compound	space group	theory	predicted least direct gap with spin-orbit coupling [eV]
KLaTeS	Cmme	ML-hybrid DFT (HSE06)	2.35
KMnHTe	P3m1	ML-r2SCAN+rVV10	2.07